Properties predicted by machine learning for real and hypothetical materials (not first-principles results).

Calculations on K3Ga2O8 (space group R-3m) with ML-r2SCAN+U yield a reflectance (450 nm) of 6 %.